# Properties predicted by machine learning

ML-hybrid DFT (HSE06) run on weberite-type InMgAg2F7 finished: clamped-ion dielectric permittivity ε(∞) = 2.34
ML-r2SCAN+U and HSE06 run on trigonal Ta2Ni4O9 [P-3c1] finished: clamped-ion dielectric permittivity ε(∞) = 4.56
ML-DFT (r2SCAN) run on monoclinic lanthanum tantalate [P21/c] finished: clamped-ion dielectric permittivity ε(∞) = 4.70
ML-r2SCANh run on Sc2SrO4 [C2/m] finished: clamped-ion dielectric permittivity ε(∞) = 3.69
ML-DFT (r2SCAN) run on triclinic Zn12Al3Sc3Mg2S23 [P-1] finished: clamped-ion dielectric permittivity ε(∞) = 5.47
ML-hybrid DFT (HSE06) run on orthorhombic Cu3Lu2P8S7Cl7 [Pnma] finished: clamped-ion dielectric permittivity ε(∞) = 4.11
ML-r2SCAN+U and HSE06 run on triclinic V2CuInO6 [P1] finished: clamped-ion dielectric permittivity ε(∞) = 6.30
ML-DFT (r2SCAN) run on monoclinic SiSe2O8 [C2/c] finished: ε_elec from r2SCAN = 2.70
ML-DFT (r2SCAN) run on orthorhombic ZrSi2O6 [Pbcn] finished: clamped-ion dielectric permittivity ε(∞) = 3.33
ML-DFT (r2SCAN) run on monoclinic YSbO4 [C2/c] finished: clamped-ion dielectric permittivity ε(∞) = 4.05
ML-hybrid DFT (HSE06) run on tetragonal MgSSi4O10 [P4/ncc] finished: clamped-ion dielectric permittivity ε(∞) = 2.31
ML-hybrid DFT (HSE06) run on monoclinic UNa2SiO6 [P21/m] finished: clamped-ion dielectric permittivity ε(∞) = 2.94
ML-hybrid DFT (HSE06) run on NiCr2O4 [P-1] finished: clamped-ion dielectric permittivity ε(∞) = 4.91
ML-PBEsol+U run on LTO NiLa2O4 finished: clamped-ion dielectric permittivity ε(∞) = 5.48
ML-DFT (r2SCAN) run on monoclinic In5CuS8 [C2] finished: clamped-ion dielectric permittivity ε(∞) = 6.71
ML-DFT (r2SCAN) run on cubic YBa2SbO6 [Fm-3m] finished: clamped-ion dielectric permittivity ε(∞) = 3.95